Machine-learning estimates, not calculations

We ran ML-hybrid DFT (HSE06) on C on O's site next to interstitial N in α-Al2O3 (R-3c) and found that its pair binding energy for E_F at the CBM (> 0 is attractive) is -0.17 eV.
We ran surrogate hybrid DFT (HSE06) on the complex formed by a N-site vacancy and Sr incorporated on the Si sublattice in Si2N2O (Cmc2_1) and found that its pair binding energy for E_F at midgap (> 0 is attractive) is 4.04 eV.
When Al on C's site next to interstitial vanadium (V, which isn't a vacancy) in 4H-SiC (P63mc) is calculated with surrogate hybrid DFT (HSE06) (remark: shallow levels aren't counted), the donor level (+/0) above E_v is 2.07 eV.
We ran surrogate hybrid DFT (HSE06) on the complex formed by C incorporated on the O sublattice and Be incorporated on the Hf sublattice in ordered Hf0.5Zr0.5O2 (Pc) (an ordered alloy) (remark: shallow levels aren't counted) and found that its transition level (0/4-) below E_c is 1.73 eV.